Surrogate-model predictions for materials that may not exist:

formula	space group	method	bulk modulus K [GPa]
tetragonal Pt3RuCa2Si4	No. 115	ML-DFT (r2SCAN)	145